Estimates, from a fitted model

# ML-estimated room-temperature thermal conductivity [W/m·K]; ML-estimated Young's modulus [GPa]; ML-estimated bulk modulus [gigapascals]
NbCu₃Se₀.₁₆S₃.₈₄ | 3.59 63 43
Nd3Ga5Se12 | 1.05 63 51
intermetallic RuSnTi | 5.5 141 150
Dy3SbO7 | 1.73 220 160
Li0.98Ag0.02InSe2 | 3.61 38.1 36
Sr₅C₂N₆ (P1̄, no. 2) | 2.77 59 65
Li2HfSO6 | 2.84 129 90
hafnium nickel antimonide HfNiSb | 11.0 159 130
cadmium strontium fluoride Cd₀.₇Sr₀.₃F₂ | 1.90 77 78
Imma ZnNiIrO4 | 4.33 147 170
BaCa3Ti4O12 | 3.20 238 160
Cs₃Bi₂Br₆F₃ | 0.243 20.7 16
calcium tantalum rhodium sulfide Ca₂TaRhS₆ | 1.65 93 78
barium strontium sulfide Ba₂SrS₃ | 3.24 70 48
sodium yttrium lutetium fluoride Na₂YLuF₈ | 3.42 85 76
strontium zinc arsenide Sr₂ZnAs₂ | 1.52 71 48
copper zinc sulfide CuZnS₂ | 10.3 68 80
Sc₀.₉₉Yb₀.₀₁BO₃ | 21.8 220 170
intermetallic Cu₂Sn | 90 109 100
TaCl3O | 1.06 29.4 20
neodymium dysprosium niobium oxide Nd₀.₀₁Dy₀.₉₉NbO₄ | 3.00 167 170
Cu₀.₈₄₄₈Si₀.₀₃₅₂Ag₀.₁InTe₂ | 2.01 49.2 42
potassium iron antimonide KFeSb | 4.02 42.6 30
BaTe₂Ag₂ | 0.465 36.7 39